# Learned estimates of DFT results

formula & space group & theory & bulk modulus [GPa] \\
\hline
CaMgN & Cmcm & ML-r2SCAN & 58 \\
NiSn2O5 & Cmcm & ML-r2SCAN & 164 \\
YIrZn$_{11}$ & C2/m & ML-r2SCAN & 107 \\
FeSc$_3$O$_6$ & P$\bar{6}$m2 & ML-r2SCAN+U & 188 \\
Ta$_2$GeC & P6$_3$/mmc & ML-r2SCAN+rVV10 & 229 \\
Na$_{28}$Tl$_4$SCl$_7$ & P2$_1$/m & ML-r2SCAN+rVV10 & 14.2 \\
Ta$_3$Be$_2$GaC & R$\bar{3}$ & ML-r2SCAN & 207 \\
Sr$_4$Be$_3$Si$_{20}$ & Pm$\bar{3}$n & ML-r2SCAN & 80 \\
Cs$_3$Al$_{12}$O$_4$N$_{10}$ & P$\bar{4}$2m & ML-r2SCAN & 73 \\
Sc$_2$Ti$_6$TaN$_{11}$ & P$\bar{1}$ & ML-r2SCAN & 236 \\
LiAuSiS3 & P21 & ML-r2SCAN+rVV10 & 27.4 \\
ErFeB & P4/nmm & ML-r2SCAN+rVV10 & 90 \\
Ti$_3$V$_4$W$_2$ & C2/m & ML-r2SCAN & 155 \\
Sr$_2$Hf$_4$Zr$_2$Ge$_3$N & P2/m & ML-r2SCAN+D4 & 85 \\
BaRhSn$_2$ & Cmcm & ML-r2SCAN & 58 \\
Ga$_4$Bi$_4$O$_{13}$ & R$\bar{3}$ & ML-r2SCAN+U & 134 \\